Machine-learning estimates, not calculations

| Compound | Space group | System | Functional | Remark | Result |
|---|---|---|---|---|---|
| β-Ga2O3 | - | nearest-neighbor pair of interstitial Li and interstitial F | surrogate HSE06 | shallow levels aren't counted | transition level above valence band (+1/0) 0.85 eV |
| cubic GaAs | - | Ge_Ga-O_As complex | estimated HSE06 | - | binding energy (positive if they attract) (Ge_Ga(+1) + O_As(-1) → Ge_Ga–O_As(0)) 1 eV |
| TaC | - | C-site Se with an adjacent C vacancy, rock-salt | surrogate r2SCAN | - | energy barrier for diffusion (excluding formation) 4.1 eV |
| AlN | P63mc | Sb migration by the interstitial mechanism, wurtzite, charge +1 | ML-predicted HSE06 | - | migration barrier 1.5 eV |
| hafnon (HfSiO4) | - | complex of In substituting for Si and an In atom occupying a Si site | estimated HSE06 | - | binding energy (positive if they attract) (In_Si(-1) + In_Si(0) → In_Si–In_Si(-1)) 0.16 eV |
| zinc-blende BAs | - | interstitial Ca in charge state +2 | ML-estimated r2SCAN | - | migration barrier 1.94 eV |
| monoclinic ZrO2 | P21/c | La occupying one Zr site as a nearest neighbour of substitutional Mn on the Zr site | ML-predicted HSE06 | - | binding energy for La_Zr(0) + Mn_Zr(+1) → La_Zr–Mn_Zr(+1) 0.69 eV |
| BN | F-43m | extra Be atom between lattice sites and one Na atom in place of a host B atom on neighbouring sites | estimated HSE06 | - | energy gain upon Na_B(-2) + Be_i(+1) → Na_B–Be_i(-1) 2.86 eV |
| GeO2 | P42/mnm | interstitial B diffusion, rutile, charge +1 | ML-r2SCAN | - | diffusion barrier 1.24 eV |
| diamond cubic Si | - | 1NN complex of Au at a site normally held by Si with a single Sn atom replacing Si | ML-HSE06 | shallow levels aren't counted | 0/-1 level relative to the VBM 0.67 eV |
| MgO | Fm-3m | Ca on Mg's site next to interstitial N | ML-HSE06 | shallow levels aren't counted | ε(0/-1) above the valence band maximum 3.1 eV |
| wurtzite GaN | - | complex of the Na_Ga substitutional defect and a single O interstitial at nearest-neighbour separation | ML-estimated HSE06 | - | energy gain upon Na_Ga(-1) + O_i(0) → Na_Ga–O_i(-1) 1.33 eV |